Estimates for ideal, clean interfaces

We ran surrogate r2SCAN+rVV10 on cubic ScPt3(111) on a hexagonal Ru(10-11) substrate and found that its ideal work of separation is 4.7 J/m².
We ran surrogate r2SCAN+rVV10 on I4/mmm TaNi2(112) on I41/amd TbVO4(110) (remark: this method failed a lab check: work of separation) and found that its ideal work of separation is 2.1 J/m².
We ran surrogate r2SCAN+rVV10 on tetragonal TaAs(101) on a rhombohedral RbLuS2(0001) substrate (remark: this method failed a lab check: work of separation) and found that its ideal work of separation is 0.5 J/m².
When orthorhombic BaPdS2(010) on an orthorhombic AgCd2GaS4(110) substrate is calculated with surrogate r2SCAN+rVV10, the ideal work of separation is 0.5 J/m².
When orthorhombic CaZrO3(001) on a cubic HgF2(110) substrate is calculated with surrogate r2SCAN+rVV10, the ideal work of separation is 2.1 J/m².
When cubic Sc3InN(110) on an orthorhombic In4Te3(010) substrate is calculated with surrogate r2SCAN+rVV10 (remark: this method failed a lab check: work of separation), the ideal work of separation is 1.3 J/m².
We ran surrogate r2SCAN+rVV10 on Fd-3m LaRu2(110) on P63/mmc Ta2GaC(0001) and found that its ideal work of separation is 4.7 J/m².
We ran surrogate r2SCAN+rVV10 on the Be(0001)/TiO2(110) (brookite type) interface (remark: this method failed a lab check: a work of adhesion's change between two substrates) and found that its ideal work of separation is 0.9 J/m².
When orthorhombic WP2(021) on a cubic NdTe(100) substrate is calculated with surrogate r2SCAN+rVV10, the ideal work of separation is 1.7 J/m².
We ran surrogate r2SCAN+rVV10 on trigonal Pr2O2S(0001) on an orthorhombic ZnGeN2(100) substrate and found that its ideal work of separation is 1.4 J/m².
When I41/amd Sn(110) on I41/amd HfSiO4(100) is calculated with surrogate r2SCAN+rVV10 (remark: this method failed a lab check: work of separation), the ideal work of separation is 0.6 J/m².
We ran surrogate r2SCAN+rVV10 on cubic NdPt2(110) on a cubic Ni(110) substrate and found that its ideal work of separation is 3.5 J/m².
When Ti(0001) on BaWO4(101) (scheelite structure) is calculated with surrogate r2SCAN+rVV10 (remark: this method failed a lab check: a work of adhesion's change between two substrates), the ideal work of separation is 1 J/m².
When hexagonal ThNi2(0001) on a cubic AlP(111)B substrate is calculated with surrogate r2SCAN+rVV10 (remark: this method failed a lab check: work of separation), the ideal work of separation is 3.5 J/m².
When P42/mnm IrO2(101) on P63mc CuI(10-10) is calculated with surrogate r2SCAN+rVV10 (remark: this method failed a lab check: work of separation), the ideal work of separation is 0.7 J/m².
When cubic CsAu(110) on a tetragonal LaOF(100) substrate is calculated with surrogate r2SCAN+rVV10, the ideal work of separation is 0.9 J/m².
When orthorhombic RuB2(110) on a tetragonal K2MgH4(001) substrate is calculated with surrogate r2SCAN+rVV10 (remark: this method failed a lab check: work of separation), the ideal work of separation is 0.8 J/m².
When orthorhombic V3B4(001) on a cubic GaAs(110) substrate is calculated with surrogate r2SCAN+rVV10 (remark: this method failed a lab check: work of separation), the ideal work of separation is 2.8 J/m².
When Fm-3m Cu(111) on P-62m Pt2Ge(10-11) is calculated with surrogate r2SCAN+rVV10, the ideal work of separation is 3 J/m².
We ran surrogate r2SCAN+rVV10 on R-3 CaPtF6(01-12) on I-42d SiO2(101) and found that its ideal work of separation is 1.5 J/m².
We ran surrogate r2SCAN+rVV10 on cubic Ac(110) on a tetragonal MgSiAs2(101) substrate (remark: this method failed a lab check: work of separation) and found that its ideal work of separation is 1.9 J/m².
We ran surrogate r2SCAN+rVV10 on the Ba(110)/litharge-structured PbO(001) interface (remark: this method failed a lab check: a work of adhesion's change between two substrates) and found that its ideal work of separation is 0.5 J/m².
We ran surrogate r2SCAN+rVV10 on trigonal NiTe2(0001) on a cubic MgAu(100) substrate and found that its ideal work of separation is 1.5 J/m².
We ran surrogate r2SCAN+rVV10 on cubic MgAu(111) on a cubic Co2FeAl(110) substrate and found that its ideal work of separation is 2.6 J/m².